ML estimates for known or invented materials:

With ML-r2SCAN, we obtain for Ba6Al7O16 (I-43d, No. 220) an average linear thermal expansion coefficient at 300 K of 7.4 10⁻⁶/K. With ML-r²SCAN, quasi-harmonic to first order, we obtain for Mg8Ta4Br2O21 (Imm2, No. 44) a r²SCAN orientation-averaged coefficient of linear thermal expansion at 300 K of 5.5 10⁻⁶/K. With ML-r²SCAN, quasi-harmonic to first order, we obtain for Be2SiO4 (P6_3/m, No. 176) a r²SCAN orientation-averaged coefficient of linear thermal expansion at 300 K of 3.1 10⁻⁶/K. Calculations on Mn4As3 (C2/m, No. 12) with ML-r2SCAN yield an average linear thermal expansion coefficient at 300 K of 17.0 10⁻⁶/K.